Machine-learning estimates, not calculations

Ir(100) on a TiW(100) [bcc (100)] substrate / estimated r²SCAN+rVV10 / separation work 6.54 J m-2
TaTe2(20-1) on a LaPb3(100) substrate / estimated r²SCAN+rVV10 / separation work 1.17 J m-2
Mo3Si(100) on a CdBr2(0001) [4H polytype] substrate / estimated r²SCAN+rVV10 (remark: this method failed a lab check: work of separation) / separation work 0.58 J m-2
TiAl3(112) on a Na2HgO2(001) substrate / estimated r²SCAN+rVV10 (remark: this method failed a lab check: work of separation) / separation work 0.93 J m-2
Os(0001) on HfSiO4(100) (zircon structure) / estimated r²SCAN+rVV10 (remark: this method failed a lab check: a work of adhesion's change between two substrates) / ideal work of separation (W_sep) 1.09 J m-2
Ni(001)/YSi(010) interface / estimated r²SCAN+rVV10 (remark: this method has passed no lab check, and failed one on pairs that react) / ideal work of separation (W_sep) 3.19 J m-2
NiS(02-21) on a Co2AlSi2(01-11) substrate / estimated r²SCAN+rVV10 / separation work 2.25 J m-2
body-centered cubic W(110) on a Ru5Si3(100) substrate / estimated r²SCAN+rVV10 / separation work 5.43 J m-2
Pd4Se(110) on a Mg2Si(110) substrate / estimated r²SCAN+rVV10 (remark: this method failed a lab check: work of separation) / separation work 3.41 J m-2
V6C5(0001) on a Cr3C(010) substrate / estimated r²SCAN+rVV10 / separation work 6.74 J m-2
TiO2(100) (P4_2/mnm) on an AgYTe2(100) substrate / estimated r²SCAN+rVV10 / separation work 0.71 J m-2
Ti5Te4(110) on a NiMnSb(100) substrate / estimated r²SCAN+rVV10 / separation work 1.59 J m-2
Ti5Si4(001) on a Ta4N5(001) substrate / estimated r²SCAN+rVV10 / separation work 3.03 J m-2
CrSi2(10-10) on a SiS2(010) substrate / estimated r²SCAN+rVV10 / separation work 1.04 J m-2
I41md NbP(001) on Pna21 MgGeN2(100) / estimated r²SCAN+rVV10 (remark: this method failed a lab check: work of separation) / separation work 3.03 J m-2
P42/mnm TaO2(100) on Pnnm CaCl2(110) / estimated r²SCAN+rVV10 (remark: this method failed a lab check: work of separation) / separation work 0.79 J m-2
K(100) on a CaCl2(010) substrate / estimated r²SCAN+rVV10 (remark: this method failed a lab check: work of separation) / separation work 0.27 J m-2
Ni3Sn4(100) on a CaSnF6(01-12) substrate / estimated r²SCAN+rVV10 (remark: this method failed a lab check: work of separation) / separation work 0.78 J m-2
LaMg(110) on a TiSe(10-10) substrate / estimated r²SCAN+rVV10 / separation work 1.57 J m-2
Sr2B2O5(001) on a CaHCl(001) substrate / estimated r²SCAN+rVV10 / separation work 0.27 J m-2
VNi3(112) on a HfB2(10-11) substrate / estimated r²SCAN+rVV10 / separation work 4.84 J m-2
I-42d CuGaS2(101) on Fm-3m Na2O(110) / estimated r²SCAN+rVV10 / separation work 0.93 J m-2
TiN(001)/Sr-terminated SrZrO3(010) interface / estimated r²SCAN+rVV10 (remark: this method failed a lab check: a work of adhesion's change between two substrates) / ideal work of separation (W_sep) 1.1 J m-2
FePt(001) on a Ca4P2O(001) substrate / estimated r²SCAN+rVV10 (remark: this method failed a lab check: work of separation) / separation work 1.75 J m-2
Al(111)/MoC(10−10) interface / estimated r²SCAN+rVV10 (remark: this method has passed no lab check, and failed one on pairs that react) / ideal work of separation (W_sep) 3.37 J m-2
P6/mmm HfB2(10-11) on Pnma YF3(010) / estimated r²SCAN+rVV10 (remark: this method failed a lab check: work of separation) / separation work 0.96 J m-2
Hf2Si(211) on a BaPd(010) substrate / estimated r²SCAN+rVV10 / separation work 1.62 J m-2
MgSe2(100) on an InBr(010) substrate / estimated r²SCAN+rVV10 / separation work 0.36 J m-2
CuAu(101)/Ta2C(01−12) interface / estimated r²SCAN+rVV10 (remark: this method has passed no lab check, and failed one on pairs that react) / ideal work of separation (W_sep) 3.34 J m-2
F-43m Li2AgSb(100) on P-4m2 HgCdTe2(001) [zincblende (100)] / estimated r²SCAN+rVV10 / separation work 0.99 J m-2
FePt(001) on an Ag2BaS2(0001) substrate / estimated r²SCAN+rVV10 (remark: this method failed a lab check: work of separation) / separation work 1.8 J m-2
BaMoO4(101) on a BaAl2Te4(100) substrate / estimated r²SCAN+rVV10 / separation work 0.19 J m-2